Estimates from a network trained on simulations for known or invented materials.

[ML-r²SCAN] TaNbO5 (space group P2_1/c, No. 14): vibrational free energy (50 K) = 69.9 meV/atom
[ML-r²SCAN] BaGa2CoB2O8 (space group P4/m): vibrational free energy (50 K) = 86.5 meV/atom
[ML-r²SCAN] BaNdO2(O2) (space group Cm, No. 8): vibrational free energy (50 K) = 48.9 meV/atom
[ML-r²SCAN] potassium cyanamide (K2CN2) (space group C2/m, No. 12): vibrational free energy (50 K) = 76.8 meV/atom
[ML-r2SCAN+rVV10] Ba3AsN (space group P6_3/mmc, No. 194): vibrational free energy (50 K) = 22.1 meV/atom
[ML-r²SCAN] RbYSeS (space group R3m, No. 160): vibrational free energy (50 K) = 25.5 meV/atom
[ML-r²SCAN] Sr2Lu2O5 (space group Ima2, No. 46): vibrational free energy (50 K) = 49.4 meV/atom
[ML-r2SCAN+rVV10] Lu3Tl4Hg5Sb3Se3S4 (space group P-1, No. 2): vibrational free energy (50 K) = 16.8 meV/atom
[ML-r²SCAN] NaScSi2O6 (space group C2/c): vibrational free energy (50 K) = 87.2 meV/atom
[ML-r²SCAN] Sr4Ag3F12 (space group Im-3): vibrational free energy (50 K) = 32.5 meV/atom
[ML-r²SCAN] Na3B20 (space group Cmmm, No. 65): vibrational free energy (50 K) = 113.9 meV/atom
[ML-r²SCAN] yttrium orthosilicate (Y2SiO5) (space group P2_1/c, No. 14): vibrational free energy (50 K) = 76.6 meV/atom
[ML-r²SCAN] Ba3ZnPa2O9 (space group P-3m1, No. 164): vibrational free energy (50 K) = 45.6 meV/atom
[ML-r²SCAN] ZrNbGeC (space group I4/mmm, No. 139): vibrational free energy (50 K) = 50.2 meV/atom
[ML-r²SCAN] Sc5As3 (space group P63/mcm): vibrational free energy (50 K) = 33.7 meV/atom
[ML-r2SCAN+rVV10] Li3Tl5Br8 (space group R-3m, No. 166): vibrational free energy (50 K) = 14.4 meV/atom